Predictions of a model fitted to DFT for real and hypothetical materials (not calculations):

ML-r2SCAN run on cubic O2NbGa (Fm-3m) finished: vibrational free energy at 600 K = -80 meV/atom